{"compound": "Al3Ge2Sb3", "space_group": "R3m, #160", "system": "interstitial Sb diffusion, path: the easiest", "method": "ML-HSE06 on a learned potential's paths", "migration barrier Em [eV]": 0.6}
{"compound": "Mg2O7V2", "space_group": "Fdd2, #43", "system": "migration of the Mg vacancy, ion charge: 2, path: the easiest", "method": "ML-r2SCAN on a learned potential's paths", "migration barrier Em [eV]": 1.1}
{"compound": "C8H17NO8", "space_group": "C2/m, #12", "system": "migration of the H vacancy, ion charge: 2, path: the easiest", "method": "ML-HSE06 on a learned potential's paths", "migration barrier Em [eV]": 0.6}
{"compound": "Al3C4Y5", "space_group": "P4/mbm, #127", "system": "migration of the C vacancy, path: the easiest", "method": "ML-r2SCAN on a learned potential's paths", "migration barrier Em [eV]": 2.9}
{"compound": "Mg6Zn4HgS11", "space_group": "Pna21", "system": "Zn migration by the vacancy mechanism, charge: 2, path: the easiest", "method": "ML-r2SCAN+rVV10 on a learned potential's paths", "migration barrier Em [eV]": 1.1}
{"compound": "As2EuPd4", "space_group": "P4_2/mnm, #136", "system": "migration of the Pd vacancy, path: the easiest", "method": "ML-r2SCAN on a learned potential's paths", "migration barrier Em [eV]": 0.8}
{"compound": "MgTe", "space_group": "Pnma, #62", "system": "migration of the Te vacancy, ion charge: -2, path: the easiest", "method": "ML-HSE06 on a learned potential's paths", "migration barrier Em [eV]": 0.9}
{"compound": "La7Mg24P24Sc", "space_group": "P6_3/mmc, #194", "system": "interstitial La diffusion, ion charge: 3, path: the easiest", "method": "ML-r2SCAN on a learned potential's paths", "migration barrier Em [eV]": 1.7}
{"compound": "As6Sn2Sr5", "space_group": "Pbam, #55", "system": "interstitial As diffusion, path: the easiest", "method": "ML-r2SCAN+rVV10 on a learned potential's paths", "migration barrier Em [eV]": 0.8}
{"compound": "Bi2SSe2", "space_group": "R-3m, #166", "system": "interstitial Bi diffusion, ion charge: 3, path: the easiest", "method": "ML-r2SCAN+rVV10 on a learned potential's paths", "migration barrier Em [eV]": 1.2}
{"compound": "Y3Al5O12", "space_group": "Ia-3d", "system": "Y migration by the vacancy mechanism, charge: 3, path: the easiest", "method": "ML-HSE06 on a learned potential's paths", "migration barrier Em [eV]": 2.9}
{"compound": "AlB6Ca4", "space_group": "Pbam, #55", "system": "interstitial Ca diffusion, path: the easiest", "method": "ML-r2SCAN on a learned potential's paths", "migration barrier Em [eV]": 0.4}
{"compound": "FeHf3", "space_group": "Pm-3n, #223", "system": "interstitial Hf diffusion, path: the easiest", "method": "ML-r2SCAN on a learned potential's paths", "migration barrier Em [eV]": 0.4}
{"compound": "Ca3Ge4O12Sr", "space_group": "I4mm, #107", "system": "migration of the O vacancy, ion charge: -2, path: the easiest", "method": "ML-r2SCAN on a learned potential's paths", "migration barrier Em [eV]": 0.7}
{"compound": "ordered MgTe0.875Se0.125", "space_group": "F-43m, #216", "system": "migration of the Mg vacancy, ion charge: 2, path: the easiest", "method": "ML-r2SCAN+rVV10 on a learned potential's paths", "migration barrier Em [eV]": 0.8}
{"compound": "Ca2UAsO6", "space_group": "P21/m", "system": "Ca migration by the vacancy mechanism, charge: 2, path: the easiest", "method": "ML-HSE06 on a learned potential's paths", "migration barrier Em [eV]": 1.7}
{"compound": "GeTe", "space_group": "Pnma", "system": "Ge migration by the vacancy mechanism, charge: 2, path: the easiest", "method": "ML-HSE06 on a learned potential's paths", "migration barrier Em [eV]": 0.9}
{"compound": "NiO6Si2Zr", "space_group": "C2/c, #15", "system": "interstitial Ni diffusion, ion charge: 1, path: the easiest", "method": "ML-r2SCAN+U on a learned potential's paths", "migration barrier Em [eV]": 1.3}
{"compound": "CaIn5P", "space_group": "P4/mmm", "system": "Ca migration by the vacancy mechanism, path: the easiest", "method": "ML-r2SCAN on a learned potential's paths", "migration barrier Em [eV]": 1.7}
{"compound": "K2GdScS4", "space_group": "P2/m", "system": "Gd migration by the interstitial mechanism, charge: 2, path: the easiest", "method": "ML-r2SCAN+rVV10 on a learned potential's paths", "migration barrier Em [eV]": 1.3}
{"compound": "CuH2Mn", "space_group": "R-3m, #166", "system": "migration of the Cu vacancy, ion charge: 1, path: the easiest", "method": "ML-r2SCAN on a learned potential's paths", "migration barrier Em [eV]": 0.7}
{"compound": "Ba3SrY4Cu4Te12", "space_group": "Pm", "system": "Cu migration by the interstitial mechanism, charge: 1, path: the easiest", "method": "ML-r2SCAN+rVV10 on a learned potential's paths", "migration barrier Em [eV]": 0.5}
{"compound": "AlGaNi16Sc6", "space_group": "P-1, #2", "system": "migration of the Ni vacancy, path: the easiest", "method": "ML-r2SCAN on a learned potential's paths", "migration barrier Em [eV]": 1.1}
{"compound": "ZrNbCN", "space_group": "P63mc", "system": "N migration by the vacancy mechanism, path: the easiest", "method": "ML-r2SCAN on a learned potential's paths", "migration barrier Em [eV]": 3.7}
{"compound": "Br3K5O2Rb2", "space_group": "R3m, #160", "system": "interstitial Rb diffusion, ion charge: 1, path: the easiest", "method": "ML-r2SCAN on a learned potential's paths", "migration barrier Em [eV]": 0.3}
{"compound": "Mg3(VO4)2", "space_group": "P21/c", "system": "Mg migration by the vacancy mechanism, charge: 2, path: the easiest", "method": "ML-r2SCAN+U on a learned potential's paths", "migration barrier Em [eV]": 1.2}
{"compound": "ZrRhSi", "space_group": "Pnma", "system": "Si migration by the interstitial mechanism, path: the easiest", "method": "ML-r2SCAN on a learned potential's paths", "migration barrier Em [eV]": 1.4}
{"compound": "BaO3Ti", "space_group": "Pm-3m, #221", "system": "migration of the Ba vacancy, ion charge: 2, path: the easiest", "method": "ML-r2SCAN on a learned potential's paths", "migration barrier Em [eV]": 4.6}
{"compound": "CrGeLiS3", "space_group": "P2_1/m, #11", "system": "interstitial Cr diffusion, ion charge: 2, path: the easiest", "method": "ML-HSE06 on a learned potential's paths", "migration barrier Em [eV]": 1.0}
{"compound": "In2PbS4", "space_group": "C2/m, #12", "system": "migration of the Pb vacancy, ion charge: 2, path: the easiest", "method": "ML-r2SCAN+rVV10 on a learned potential's paths", "migration barrier Em [eV]": 1.5}
{"compound": "Mg21Al2Cd7Hg3Se34", "space_group": "P-43m", "system": "Mg migration by the interstitial mechanism, charge: 2, path: the easiest", "method": "ML-r2SCAN+rVV10 on a learned potential's paths", "migration barrier Em [eV]": 1.1}
{"compound": "GaMgSSb", "space_group": "R3m, #160", "system": "interstitial Mg diffusion, ion charge: 2, path: the easiest", "method": "ML-r2SCAN+rVV10 on a learned potential's paths", "migration barrier Em [eV]": 0.6}